Output of a DFT surrogate for possibly hypothetical materials (not calculations):

| crystal | functional | remark | Schottky barrier Φn [eV] |
|---|---|---|---|
| Cr(110) contact to RuS2(100) | ML-r²SCAN+rVV10 with HSE06 band edges | this method failed a lab check | 0.1 |
| YGe3(010) contact to CaO(100) | ML-r²SCAN+rVV10 with HSE06 band edges | this method failed a lab check | 1.2 |
| TiTe2(0001) contact to ZnO(11-20) | ML-r²SCAN+rVV10 with HSE06 band edges | this method failed a lab check | 1.0 |
| Co2FeAl(100) contact to Ba4Sb2O(001) | ML-r²SCAN+rVV10 with HSE06 band edges | this method failed a lab check | 0.0 |
| MoC(10-11) contact to CdCl2(0001) | ML-r²SCAN+rVV10 with HSE06 band edges | this method failed a lab check | 0.2 |
| Fd-3m ZrMo2(110) on R-3m GeSb2Te4(0001) | ML-r²SCAN+rVV10 with HSE06 band edges | this method failed a lab check | 0.1 |
| NbRu(101) contact to NaNO3(11-20) | ML-r²SCAN+rVV10 with HSE06 band edges | this method failed a lab check | 1.2 |
| Fm-3m YH2(111) on F-43m YPtSb(110) | ML-r²SCAN+rVV10 with HSE06 band edges | this method failed a lab check | 0.7 |
| Pt2Si(101) contact to KAgO(110) | ML-r²SCAN+rVV10 with HSE06 band edges | this method failed a lab check | 1.2 |
| NdSb(100) contact to hexagonal Si3N4(10-10) | ML-r²SCAN+rVV10 with HSE06 band edges | this method failed a lab check; 4f levels left out | 3.6 |
| Co2Si(100) contact to MgF2(110) | ML-r²SCAN+rVV10 with HSE06 band edges | this method failed a lab check | 2.6 |
| TaB2(10-11) contact to MgSiAs2(100) | ML-r²SCAN+rVV10 with HSE06 band edges | this method failed a lab check | 1.0 |
| NiSi2(110) contact to Cu2CdSnTe4(101) | ML-r²SCAN+rVV10 with HSE06 band edges | this method failed a lab check | 0.2 |
| Ni2In3(10-10) contact to hexagonal CdS(10-10) | ML-r²SCAN+rVV10 with HSE06 band edges | this method failed a lab check | 0.4 |
| Cr(110) contact to AgGaTe2(101) | ML-r²SCAN+rVV10 with HSE06 band edges | this method failed a lab check | 0.5 |
| Fm-3m TaN(100) on P63/mmc MoSe2(0001), fit 2 | ML-r²SCAN+rVV10 with HSE06 band edges | this method failed a lab check | 0.4 |
| RuAl(100) contact to Y3TaO7(110) | ML-r²SCAN+rVV10 with HSE06 band edges | this method failed a lab check | 1.6 |
| Im-3m Ta(111) on Fm-3m BaTe(100) | ML-r²SCAN+rVV10 with HSE06 band edges | this method failed a lab check | 0.1 |
| FeAl3Si2(001) contact to InGaSb2(001) [zincblende (100)] | ML-r²SCAN+rVV10 with HSE06 band edges | this method failed a lab check | 0.0 |
| Au(111) contact to AlN(0001)A | ML-r²SCAN+rVV10 with HSE06 band edges | this method failed a lab check | 3.0 |
| SrAg5(10-10) contact to Ag2BaSnS4(001) | ML-r²SCAN+rVV10 with HSE06 band edges | this method failed a lab check | 0.5 |
| Hf(0001) contact to MgO(100), coincidence cell 2 | ML-r²SCAN+rVV10 with HSE06 band edges | this method failed a lab check | 2.2 |
| Ti5Al2C3(0001) contact to ZnTe(100) | ML-r²SCAN+rVV10 with HSE06 band edges | this method failed a lab check | 1.1 |
| I4/mcm Ni2B(110) on F-43m CdSe(110) | ML-r²SCAN+rVV10 with HSE06 band edges | this method failed a lab check | -0.1 |